These calculated values have been blurred a little, so none is exact

Q: What does approximate HSE06 give for a V_O vacancy beside La in place of one Hf atom in polar orthorhombic HfO2?
A: The binding energy of the pair in charge state +1 is 0.89 eV.